Surrogate-model predictions

estimated HSE06 predicts that As on O's site next to Zr on Hf's site in monoclinic HfO2 [P21/c] (remark: shallow levels aren't counted) has a (+5/+3) defect level below the bottom of the conduction band of 4 eV. ML-predicted HSE06 predicts that Cr_i-Ni_i in baddeleyite (ZrO2) has a binding energy E_b for neutral defects (energy released on pairing) of 0.52 eV. ML-predicted HSE06 predicts that Ge_B-Mn_B in hexagonal BN has a binding energy E_b for Fermi energy at the valence band edge (energy released on pairing) of -1.04 eV. ML-HSE06 predicts that Nb on In's site next to interstitial F in zinc-blende InP [F-43m] has a binding energy E_b for (Nb_In–F_i)⁺¹ from Nb_In⁺² + F_i⁻¹ (energy released on pairing) of 0.86 eV. surrogate HSE06 predicts that Cl_N-Se_N in sinoite (Si2N2O) (remark: shallow levels aren't counted) has a (+1/−1) defect level above the top of the valence band of 4.78 eV. estimated HSE06 predicts that Co_i migration in 4H-SiC (singly positive) has a migration barrier of 2.2 eV. estimated HSE06 gives interstitial Mn next to interstitial Ni in rutile GeO2 [P42/mnm] a binding energy E_b for (Mn_i–Ni_i)⁺⁴ from Mn_i⁺² + Ni_i⁺² (energy released on pairing) of -1.1 eV. ML-predicted HSE06 predicts that Na_Zn-Sc_Zn in B4 ZnO has a binding energy E_b for neutral defects (energy released on pairing) of 3.09 eV. ML-estimated HSE06 gives In_Ga-Nb_Ga in monoclinic Ga2O3 (remark: shallow levels aren't counted) a (+2/+1) defect level above the top of the valence band of 2.79 eV. ML-estimated HSE06 gives V_Si-Co_i in diamond cubic Si [No. 227] (remark: shallow levels aren't counted) a (0/−1) defect level below the bottom of the conduction band of 0.46 eV. ML-HSE06 gives O_N-Sr_Ga in hexagonal GaN a binding energy E_b for (O_N–Sr_Ga)⁺¹ from O_N⁺¹ + Sr_Ga⁰ (energy released on pairing) of 0.86 eV. ML-HSE06 predicts that Hf_Zr-Ta_Hf in HfZrO4 [No. 7] (an ordered alloy) (remark: shallow levels aren't counted) has a (−4/−5) defect level above the top of the valence band of 5.51 eV. surrogate HSE06 predicts that Si_Al-Zn_Al in w-AlN has a binding energy E_b for (Si_Al–Zn_Al)⁰ from Si_Al⁺¹ + Zn_Al⁻¹ (energy released on pairing) of 0.64 eV. estimated HSE06 gives Fe_Al-V_Al in α-Al2O3 a binding energy E_b for (Fe_Al–V_Al)⁻² from Fe_Al⁰ + V_Al⁻² (energy released on pairing) of 1.01 eV. estimated r2SCAN gives Cu_i migration in bixbyite Sc2O3 (singly positive) a migration barrier of 0.8 eV. ML-HSE06 predicts that Li_In-N_i in bixbyite In2O3 has a binding energy E_b for neutral defects (energy released on pairing) of 4.1 eV. ML-HSE06 predicts that P_Ga-Cu_i in ZB GaAs has a binding energy E_b for Fermi energy at the conduction band edge (energy released on pairing) of 0.81 eV. estimated HSE06 gives B_La-Cd_La in A-type La2O3 a binding energy E_b for (B_La–Cd_La)⁻¹ from B_La⁰ + Cd_La⁻¹ (energy released on pairing) of 0.37 eV. ML-estimated HSE06 predicts that Si_Zn-O_i in InGaZnO4 [No. 10] (an ordered alloy) (remark: shallow levels aren't counted) has a (+2/0) defect level above the top of the valence band of 1.82 eV. ML-estimated HSE06 predicts that Ca_Si-V_Zr in zircon (ZrSiO4) has a binding energy E_b for (Ca_Si–V_Zr)⁻¹ from Ca_Si⁰ + V_Zr⁻¹ (energy released on pairing) of 3.1 eV. ML-predicted HSE06 gives Lu on Cu's site next to Zn on Cu's site in Cu2O [Pn-3m] (remark: shallow levels aren't counted) a (+2/+1) defect level above the top of the valence band of 0.85 eV. surrogate HSE06 predicts that As_O-Re_Mg in periclase (MgO) has a binding energy E_b for neutral defects (energy released on pairing) of 3.43 eV. ML-predicted HSE06 gives N_Ge-Li_i in diamond-cubic Ge [No. 227] a binding energy E_b for neutral defects (energy released on pairing) of 1.35 eV. estimated HSE06 predicts that Ta on Si's site next to interstitial C in β-Si3N4 [P63/m] (remark: shallow levels aren't counted) has a (0/−1) defect level above the top of the valence band of 3.15 eV. ML-estimated HSE06 gives Mo_Zn-Sn_Zn in sphalerite ZnSe (remark: shallow levels aren't counted) a (+3/+2) defect level above the top of the valence band of 0.61 eV.